Estimates for ideal, clean interfaces

Pm-3m ThTe(110) on P63mc MoN(10-10) was studied in ML-r²SCAN+rVV10, where its work of separation W_sep equals 2.97 J/m^2.